Estimates from a network trained on simulations for known or invented materials (not first-principles results).

Ba3 S7 Th1 [Imm2, orthorhombic]
functional: ML-r²SCAN+rVV10
compression modulus: 47.4 GPa

amorphous Si63N31Ca6 oxide
functional: ML-r2SCAN
remark: a learned potential made the glass
ε_s: 5.19

As2 S9 [I213, cubic], nitrogen substituting for sulfur
functional: ML-HSE06
remark: further charges may be stable
(−/0) level relative to the valence band maximum: 1.31 eV

Au4GaSnAs2 [Pm], (011) surface
functional: an ML model of the study of adsorption in HSE06 (starting from r²SCAN's structures)
energy of hydrogen adsorption with the Heyd–Scuseria–Ernzerhof (HSE06) functional: -0.14 eV

Au1 N1 Sc3 [Imma, orthorhombic], (110) surface plane
functional: ML-r2SCAN
surface energy γ: 1.68 J m-2

ordered BeSiAs1.5P0.5 [C2, monoclinic], aluminum substituting for silicon
functional: ML-DD-RSH-CAM
remark: further charges may be stable
(−/0) level relative to the valence band maximum: 0.03 eV

C1 Ge1 [Cmc21, orthorhombic]
functional: ML-r²SCAN, averaged at 300 K, over all directions
⟨m_h*⟩: 0.72 mₑ

bixbyite-type Fe2O3, iron vacancy migration, ion charge: 3, path: the easiest
functional: ML-HSE06 on a learned potential's paths
migration energy: 1.39 eV

melt-quenched amorphous ScMo (atomic ratio Sc:Mo = 56:44)
functional: ML-r2SCAN
remark: a learned potential made the glass
density: 5.52 g/cc

Co1 Ni1 O12 P4 [C2/c, monoclinic]
functional: ML-r²SCAN+U
shear modulus μ: 42.2 GPa

Fe7 O32 P8 Sc1 [P1, triclinic]
functional: ML-HSE06
predicted bandgap: 4.37 eV

monolayer WSSe (S side down) on Ti3C2Cl2
functional: ML-r²SCAN+rVV10 with HSE06 band edges
remark: this method failed a lab check
Schottky barrier height for electrons: 0.62 eV

amorphous Ge25Si15As11Te34S15
functional: an ML model of a learned potential
density: 4.27 g/cc

Ag7 Al2 O47 Sb7 W8 [P-31c, trigonal]
functional: ML-r2SCAN
formation energy per atom: -1.78 eV/atom

amorphous Si49B42P9 oxide
functional: ML-r2SCAN
remark: a learned potential made the glass
ε_s: 3.71

bilayer TaFe2Te2
functional: ML-r²SCAN+rVV10
remark: this method failed a lab check
ideal work of separation: 0.370 J m-2

ordered Cs1.5Rb1.5Al2As3 [C2/m, monoclinic]
functional: ML-r²SCAN and r²SCAN+rVV10
optical dielectric constant: 6.12

Ti2AlC contact to InGaAs2 (001)
functional: ML-r2SCAN
specific interface energy γ_i: -0.26 J m-2

Br6 Fr2 Mg1 Sr1 [Pmmn, orthorhombic]
functional: ML-r²SCAN+rVV10
hole effective mass m_p*: 2.53 mₑ

Cs3 Li2 Rb1 S2 Se1 [P-1, triclinic]
functional: ML-rev-vdW-DF2
formation energy per atom: -1.21 eV/atom

Pn-3m SiC2N4 (100) contacted by Fddd TiSi2 (010)
functional: ML-r²SCAN+rVV10 with HSE06 band edges
remark: this method failed a lab check
Schottky barrier height for electrons: 2.88 eV

C4 Ca4 O13 Se1 Sn2 [C2/c, monoclinic]
functional: ML-r2SCAN
static dielectric constant ε_0: 13.4

In (101)–Pd2Si (10−11) interface
functional: ML-r²SCAN+rVV10
remark: this method failed a lab check
work of separation W_sep: 1.91 J m-2

VRh contact to O-terminated diamond (100)
functional: ML-r²SCAN with HSE06 band edges
remark: this method failed a lab check
Schottky barrier height for electrons: 3.06 eV